# Approximate values from a learned model for materials that may not exist

- AuMgSe (space group Cmcm), (102) surface: ML-r2SCAN hydrogen adsorption energy calculated with the r²SCAN functional 0.40 eV
- (001)-oriented NbCuSn surface (space group No. 62): an ML model of the study of adsorption in HSE06 (starting from r²SCAN's structures) HSE06 ΔE_ads(O) -0.83 eV
- (114)-oriented CuGa3Sb2Se2 surface (space group No. 115): an ML model of the study of adsorption in HSE06+D4 (starting from r²SCAN's structures) sulfur adsorption energy E_ads at the HSE06-D4 level -0.18 eV
- ZnGa2O4 (space group Fd-3m), (100) surface: an ML model of the study of adsorption in HSE06+D4 (starting from r²SCAN's structures) fluorine adsorption energy E_ads at the HSE06-D4 level 1.36 eV
- (11-20)-oriented AgMnAl2O4 surface (space group No. 187): ML-RPBE RPBE adsorption energy of OH -0.45 eV
- InAsO3 (space group R-3), (11-20) surface: an ML model of the study of adsorption in HSE06 (starting from r²SCAN+rVV10's structures) adsorption energy E_ads of CO calculated with the HSE06 hybrid functional -0.31 eV
- (114)-oriented HfPt12Sn3 surface (space group No. 123): ML-RPBE Ead of H using RPBE -0.56 eV
- (221)-oriented SrInGa3 surface (space group No. 63): an ML model of the study of adsorption in HSE06 (starting from r²SCAN's structures) adsorption energy E_ads of OH calculated with the HSE06 hybrid functional -0.95 eV